- NaLa₃GeS₇ (P6₃, no. 173): ML-r2SCAN effective hole mass parallel to the ab plane 1.7 m₀
- Y₂H₂OS (P-3m1, no. 164): ML-r2SCAN effective hole mass parallel to the ab plane 0.4 m₀
- BaTiTcSn₂O₇ (R32, no. 155): ML-r2SCAN effective hole mass parallel to the ab plane 1.0 m₀
- Ho₂AlO₃N (I4mm, no. 107): ML-r2SCAN effective hole mass parallel to the ab plane 0.5 m₀
- AgAl₃Sb₂Se₂ (P-4m2, no. 115): ML-r2SCAN effective hole mass parallel to the ab plane 0.4 m₀
- InCrMgCl₆ (P312, no. 149): ML-r²SCAN+U+rVV10 effective hole mass parallel to the ab plane 1.4 m₀
- BaNbF₆ (R-3m, no. 166): ML-r2SCAN effective hole mass parallel to the ab plane 26 m₀
- Na4CdU3N8 (R-3m): ML-r2SCAN effective hole mass parallel to the ab plane 1.3 m₀
- Ag3I2F (I4/mmm): ML-r2SCAN effective hole mass parallel to the ab plane 0.7 m₀
- Rb₂KTiOF₅ (I4mm, no. 107): ML-r2SCAN effective hole mass parallel to the ab plane 10 m₀
- SrYSi₄N₇ (P6₃mc, no. 186): ML-r2SCAN effective hole mass parallel to the ab plane 4 m₀
- TlPbSbCl₆ (P-31c, no. 163): ML-r²SCAN+rVV10 effective hole mass parallel to the ab plane 1.0 m₀
- Fr₂AuCl₅ (I4mm, no. 107): ML-r²SCAN+rVV10 effective hole mass parallel to the ab plane 2.8 m₀
- TlAgSnF₆ (P312, no. 149): ML-r2SCAN effective hole mass parallel to the ab plane 21 m₀
- BaSrMgF₆ (P-31c, no. 163): ML-r2SCAN effective hole mass parallel to the ab plane 14 m₀
- Sc₂(SeO₃)₃ (scandium(III) selenite) (P6₃/m, no. 176): ML-r2SCAN effective hole mass parallel to the ab plane 14 m₀
- BaGe(SbO₄)₂ (R-3m, no. 166): ML-r2SCAN effective hole mass parallel to the ab plane 2.9 m₀
- YScCrFeO6 (R3): ML-r²SCAN+U effective hole mass parallel to the ab plane 5 m₀
- CaMg₃Ge₄As₈ (P-4, no. 81): ML-r²SCAN+rVV10 effective hole mass parallel to the ab plane 0.7 m₀
- CsAgMgTe2 (I-4m2): ML-r²SCAN+rVV10 effective hole mass parallel to the ab plane 0.8 m₀
- Ba₂MnHfO₆ (P4/mmm, no. 123): ML-r²SCAN+U effective hole mass parallel to the ab plane 1.6 m₀
- In₂YFeCl₆ (R-3, no. 148): ML-r²SCAN+rVV10 effective hole mass parallel to the ab plane 5 m₀
- Ba₄TeAs₄ (P4₂/nmc, no. 137): ML-r²SCAN+rVV10 effective hole mass parallel to the ab plane 0.8 m₀
- RbAl(SeO₃)(SeO₄) (R-3m, no. 166): ML-r²SCAN+U effective hole mass parallel to the ab plane 4 m₀
- RbBrO3 (I422): ML-r2SCAN effective hole mass parallel to the ab plane 4 m₀
- Ba2MgHgWO7 (I4/mmm): ML-r2SCAN effective hole mass parallel to the ab plane 1.0 m₀
- NiSc₂HfO₆ (R3, no. 146): ML-r²SCAN+U effective hole mass parallel to the ab plane 12 m₀
- CsCa(IO2)3 (R3): ML-r2SCAN effective hole mass parallel to the ab plane 4 m₀
- Rb₃K₃CdI₈ (R-3m, no. 166): ML-r²SCAN+rVV10 effective hole mass parallel to the ab plane 4 m₀
- Rb₂ZnSiSe₄ (R3, no. 146): ML-r²SCAN+rVV10 effective hole mass parallel to the ab plane 2.4 m₀
- KRbZrAs₂O₈ (P-3, no. 147): ML-r2SCAN effective hole mass parallel to the ab plane 11 m₀
- SrY₁₂O₁₉ (P6₃mc, no. 186): ML-r2SCAN effective hole mass parallel to the ab plane 6 m₀